Machine-learning estimates, not calculations

{"formula": "monoclinic HfO2", "sg": "P21/c", "case": "Y on Hf's site next to interstitial Mn", "xc": "surrogate HSE06 hybrid DFT", "remark": "shallow levels aren't counted", "double acceptor level (-/2-) above Ev [eV]": 4.66}
{"formula": "α-quartz SiO2", "case": "(F(O) + Nb(Si)) complex", "xc": "surrogate HSE06 hybrid DFT", "remark": "shallow levels aren't counted", "double donor level (2+/+) above Ev [eV]": 3.14}
{"formula": "AlN", "case": "(Cd(Al) + P(Al)) complex", "xc": "ML-HSE06 hybrid DFT", "remark": "shallow levels aren't counted", "transition level (-/3-) above Ev [eV]": 5.4}
{"formula": "ZnO", "case": "(Ti(Zn) + Y(Zn)) complex", "xc": "ML-estimated HSE06 hybrid DFT", "remark": "shallow levels aren't counted", "triple donor level (3+/2+) above Ev [eV]": 1.87}
{"formula": "rhombohedral AlLaO3", "case": "(Mo(Al) + H(i)) complex", "xc": "ML-HSE06 hybrid DFT", "remark": "shallow levels aren't counted", "donor level (+/0) above Ev [eV]": 3.86}
{"formula": "GaN", "case": "(C(N) + Mn(i)) complex", "xc": "ML-HSE06 hybrid DFT", "remark": "shallow levels aren't counted", "double donor level (2+/+) above Ev [eV]": 1.26}
{"formula": "ZnGaInO4", "sg": "P2/m, monoclinic", "case": "(Na(Zn) + O(Ga)) complex, long-range-ordered alloy", "xc": "ML-predicted HSE06 hybrid DFT", "remark": "shallow levels aren't counted", "acceptor level (0/-) above Ev [eV]": 2.49}
{"formula": "alpha-Al2O3", "sg": "R-3c", "case": "P on O's site next to interstitial N", "xc": "ML-HSE06 hybrid DFT", "remark": "shallow levels aren't counted", "donor level (+/0) above Ev [eV]": 3.23}
{"formula": "GaAs", "case": "(Ge(Ga) + N(i)) complex", "xc": "surrogate HSE06 hybrid DFT", "remark": "shallow levels aren't counted", "donor level (+/0) above Ev [eV]": 0.21}
{"formula": "ordered Hf0.5Zr0.5O2", "sg": "Pc, monoclinic", "case": "(Be(Zr) + Si(Zr)) complex, long-range-ordered alloy", "xc": "ML-HSE06 hybrid DFT", "remark": "shallow levels aren't counted", "transition level (2-/4-) above Ev [eV]": 5.33}
{"formula": "h-BN", "sg": "P63/mmc, hexagonal", "case": "(Ag(B) + Ag(B)) complex", "xc": "estimated HSE06 hybrid DFT", "remark": "shallow levels aren't counted", "double acceptor level (-/2-) above Ev [eV]": 2.77}
{"formula": "m-ZrO2", "case": "(Ga(Zr) + V(Zr)) complex", "xc": "ML-HSE06 hybrid DFT", "remark": "shallow levels aren't counted", "donor level (+/0) above Ev [eV]": 0.7}
{"formula": "2H-WSe2", "sg": "P63/mmc", "case": "vacancy of Se next to interstitial Ni", "xc": "ML-estimated HSE06 hybrid DFT", "remark": "shallow levels aren't counted", "donor level (+/0) above Ev [eV]": 0.36}
{"formula": "4H-SiC", "sg": "P63mc, hexagonal", "case": "(I(C) + K(C)) complex", "xc": "ML-HSE06 hybrid DFT", "remark": "shallow levels aren't counted", "double donor level (2+/+) above Ev [eV]": 1.31}
{"formula": "CaF2", "sg": "Fm-3m, cubic", "case": "(In(Ca) + Re(Ca)) complex", "xc": "ML-estimated HSE06 hybrid DFT", "remark": "shallow levels aren't counted", "donor level (+/0) above Ev [eV]": 7.14}
{"formula": "MgO", "case": "(Ba(Mg) + Re(Mg)) complex", "xc": "ML-estimated HSE06 hybrid DFT", "remark": "shallow levels aren't counted", "triple donor level (3+/2+) above Ev [eV]": 2.1}
{"formula": "diamond cubic Si", "sg": "Fd-3m", "case": "Sc on Si's site next to vanadium (V, which isn't a vacancy) on Si's site", "xc": "surrogate HSE06 hybrid DFT", "remark": "shallow levels aren't counted", "donor level (+/0) above Ev [eV]": 0.03}
{"formula": "cubic Y2O3", "sg": "Ia-3, cubic", "case": "(Al(Y) + La(Y)) complex", "xc": "ML-estimated HSE06 hybrid DFT", "remark": "shallow levels aren't counted", "acceptor level (0/-) above Ev [eV]": 5.34}
{"formula": "GaP", "case": "(Li(Ga) + P(i)) complex", "xc": "estimated HSE06 hybrid DFT", "remark": "shallow levels aren't counted", "double acceptor level (-/2-) above Ev [eV]": 1.94}
{"formula": "beta-Si3N4", "sg": "P63/m, hexagonal", "case": "(Mg(Si) + S(N)) complex", "xc": "ML-estimated HSE06 hybrid DFT", "remark": "shallow levels aren't counted", "double donor level (2+/+) above Ev [eV]": 0.05}
{"formula": "tetragonal TiSrO3", "sg": "I4/mcm, tetragonal", "case": "(Mo(Sr) + V(Sr)) complex", "xc": "estimated HSE06 hybrid DFT", "remark": "shallow levels aren't counted", "double donor level (2+/+) above Ev [eV]": 1.41}
{"formula": "GaSb", "case": "(F(Sb) + F(Sb)) complex", "xc": "ML-HSE06 hybrid DFT", "remark": "shallow levels aren't counted", "transition level (2+/0) above Ev [eV]": 0.23}
{"formula": "α-SnO", "case": "(B(Sn) + In(Sn)) complex", "xc": "ML-estimated HSE06 hybrid DFT", "remark": "shallow levels aren't counted", "acceptor level (0/-) above Ev [eV]": 0.6}
{"formula": "monoclinic Ga2O3", "case": "(Ge(Ga) + W(Ga)) complex", "xc": "surrogate HSE06 hybrid DFT", "remark": "shallow levels aren't counted", "transition level (4+/3+) above Ev [eV]": 1.49}
{"formula": "cubic diamond (C)", "case": "(N(C) + N(i)) complex", "xc": "ML-predicted HSE06 hybrid DFT", "remark": "shallow levels aren't counted", "acceptor level (0/-) above Ev [eV]": 4.9}
{"formula": "ZnSe", "case": "(Re(Zn) + Ni(i)) complex", "xc": "ML-HSE06 hybrid DFT", "remark": "shallow levels aren't counted", "double donor level (2+/+) above Ev [eV]": 0.55}
{"formula": "cassiterite (SnO2)", "case": "(C(O) + Sr(Sn)) complex", "xc": "ML-HSE06 hybrid DFT", "remark": "shallow levels aren't counted", "transition level (4+/2+) above Ev [eV]": 1.57}
{"formula": "CuAu-I ordered In0.5Ga0.5As", "case": "(Y(Ga) + V(Ga)) complex, long-range-ordered alloy", "xc": "surrogate HSE06 hybrid DFT", "remark": "shallow levels aren't counted", "double acceptor level (-/2-) above Ev [eV]": 0.37}
{"formula": "anatase TiO2", "case": "(In(Ti) + Zn(Ti)) complex", "xc": "ML-predicted HSE06 hybrid DFT", "remark": "shallow levels aren't counted", "double donor level (2+/+) above Ev [eV]": 0.53}
{"formula": "AlAs", "case": "(Li(Al) + Sb(Al)) complex", "xc": "ML-predicted HSE06 hybrid DFT", "remark": "shallow levels aren't counted", "acceptor level (0/-) above Ev [eV]": 1.68}
{"formula": "zinc-blende ZnS", "sg": "F-43m", "case": "Cu on Zn's site next to Te on S's site", "xc": "estimated HSE06 hybrid DFT", "remark": "shallow levels aren't counted", "donor level (+/0) above Ev [eV]": 0.58}
{"formula": "bixbyite In2O3", "sg": "Ia-3, cubic", "case": "(Na(In) + Re(In)) complex", "xc": "estimated HSE06 hybrid DFT", "remark": "shallow levels aren't counted", "double donor level (2+/+) above Ev [eV]": 1.92}